## trigonal CaCd2P2 (10-11) on top of trigonal CaMg2As2 (0001)
ML-r2SCAN+rVV10 results
remark: this method failed a lab check
work per unit area to separate the interface into two free surfaces: 0.94 J/m^2

## Fr2KAl3F12 in I-4m2, #119
ML-r2SCAN results
E_form: -3.67 eV atom⁻¹